Neural-network predictions for materials that may not exist (not calculations):

Task: estimate the ML-r2SCAN result for Ba2BiVO6 (Cmc21).
Answer: mean electron mass 3.1 m_e

Task: estimate the ML-r2SCAN+rVV10 result for Fr2LiAsI6 (Pnma).
Answer: mean electron mass 0.69 m_e

Task: estimate the ML-r2SCAN+rVV10 result for the silver manganese indium telluride AgMn2InTe4 (I-42m).
Answer: mean electron mass 0.58 m_e

Task: estimate the ML-r2SCAN result for the radium gallium hydride RaGaH5 (P21).
Answer: mean electron mass 0.68 m_e

Task: estimate the ML-r2SCAN+U result for CsNiP3O9 (P-1).
Answer: mean electron mass 31 m_e

Q: What does ML-r2SCAN+rVV10 give for Ge1 P2 Se6 (R3)?
A: The mean electron mass is 0.240 m_e.

Q: What does ML-r2SCAN give for the barium iron hydride BaFeH5 (Pna21)?
A: The mean electron mass is 4.7 m_e.

Task: estimate the ML-r2SCAN result for F7 N1 O1 S1 (P1).
Answer: mean electron mass 17.5 m_e

Task: estimate the ML-r2SCAN+U result for K2NaLiMn2Si8S20 (P3).
Answer: mean electron mass 8.6 m_e

Q: What does ML-HSE06 with spin-orbit coupling where it matters, over all directions give for Ga3ZrO6 (Pnnm)?
A: The mean electron mass is 0.81 m_e.

Q: What does ML-r2SCAN+U give for the gadolinium copper tungsten oxide Gd2CuW3O13 (Pmma)?
A: The mean electron mass is 6.4 m_e.

Task: estimate the ML-r2SCAN, without spin-orbit coupling, over all directions result for NaPb2PuO6 (R3).
Answer: mean electron mass 13.9 m_e

Task: estimate the ML-r2SCAN+rVV10 result for H12 O4 Si17 (P-1).
Answer: mean electron mass 1.20 m_e

Q: What does ML-r2SCAN+U give for Sr7Mn4O13 (P21/c)?
A: The mean electron mass is 8.5 m_e.

Task: estimate the ML-r2SCAN result for Tl4(TeO3)3 (P31).
Answer: mean electron mass 1.06 m_e

Q: What does ML-r2SCAN give for LiSbSiO5 (C2/c)?
A: The mean electron mass is 0.51 m_e.

Q: What does ML-r2SCAN+rVV10 give for C12H26O2 (P21/c)?
A: The mean electron mass is 2.55 m_e.

Q: What does ML-r2SCAN+U give for AgCr2O6 (P-1)?
A: The mean electron mass is 4.8 m_e.

Task: estimate the ML-r2SCAN+rVV10 result for the cesium potassium lead arsenide CsKPb2As2 (P3m1).
Answer: mean electron mass 0.30 m_e

Q: What does ML-r2SCAN+U+rVV10 give for K3Li2Ti2F11 (C2/m)?
A: The mean electron mass is 31 m_e.

Task: estimate the ML-r2SCAN+rVV10 result for Ge1 O8 Rh4 (C2/m).
Answer: mean electron mass 1.54 m_e

Task: estimate the ML-r2SCAN result for Ba1 F4 Mo1 O2 (P1).
Answer: mean electron mass 9.9 m_e

Task: estimate the ML-r2SCAN+U result for Cu1 F8 Sb2 (C2/m).
Answer: mean electron mass 21.1 m_e

Q: What does ML-r2SCAN give for Ge1 Nb2 O6 (Pnma)?
A: The mean electron mass is 2.28 m_e.

Q: What does ML-r2SCAN+rVV10 give for Ca3Mg2Ag4SnCl16 (P-1)?
A: The mean electron mass is 0.98 m_e.

Task: estimate the ML-r2SCAN result for Bi4 Cd1 K2 Nd2 Te11 (P-1).
Answer: mean electron mass 0.34 m_e

Q: What does ML-HSE06 with spin-orbit coupling where it matters, over all directions give for As1 S3 Sc1 (C2) (carriers: electrons)?
A: The mean electron mass is 0.61 m_e.

Task: estimate the ML-r2SCAN+rVV10 result for Y2CuH5C11N10 (C2/m).
Answer: mean electron mass 2.58 m_e

Task: estimate the ML-r2SCAN+rVV10 result for H15 N3 Pb17 S1 Se1 (P-1).
Answer: mean electron mass 0.37 m_e

Task: estimate the ML-r2SCAN+rVV10 result for the gallium selenide Ga3Se4 (P-1).
Answer: mean electron mass 0.45 m_e

Q: What does ML-r2SCAN+rVV10 give for Cs3PaSe8 (I-42m)?
A: The mean electron mass is 12.0 m_e.

Q: What does ML-r2SCAN give for Nb3 O18 Sb3 Y2 (R3)?
A: The mean electron mass is 1.75 m_e.